According to ML-r2SCAN, against HSE06's band edges, interstitial sodium (Naᵢ) in Ca4 Nb2 O9 in P3̄c1, trigonal has a trap depth of the deepest defect level, relative to the nearest band edge of 1.10 eV.

According to ML-r2SCAN, against HSE06's band edges, a substitutional cesium impurity at the barium site (CsBa) in Ba3 O4 Sn1 in Pmn2₁, orthorhombic has a trap depth of the deepest defect level, relative to the nearest band edge of 0.80 eV.

At the ML-r2SCAN+rVV10, against HSE06's band edges level, a substitutional thallium impurity at the cadmium site (TlCd) in Cd3 Mg1 S4 in P4̄3m, cubic shows a trap depth of the deepest defect level, relative to the nearest band edge of 0.84 eV.

At the ML-r2SCAN+rVV10, against HSE06's band edges level, a substitutional tin impurity at the bismuth site (SnBi) in bismuth telluride (Bi₂Te₃) in Pnma, orthorhombic shows a trap depth of the deepest defect level, relative to the nearest band edge of 0.295 eV.

According to ML-r2SCAN, against HSE06's band edges, Ni on Al's site in AlP in F-43m has a trap depth of the deepest defect level, relative to the nearest band edge of 0.98 eV.

At the ML-r2SCAN, against HSE06's band edges level, interstitial fluorine (Fᵢ) in O4 Sn1 Ti1 in Cmmm, orthorhombic shows a trap depth of the deepest defect level, relative to the nearest band edge of 1.35 eV.

At the ML-r2SCAN, against HSE06's band edges level, a substitutional gallium impurity at the tin site (GaSn) in orthorhombic calcium stannate shows a trap depth of the deepest defect level, relative to the nearest band edge of 1.15 eV.

According to ML-r2SCAN, against HSE06's band edges, Bi on Se's site in La2MgO2Se2 in P-4m2 has a trap depth of the deepest defect level, relative to the nearest band edge of 1.68 eV.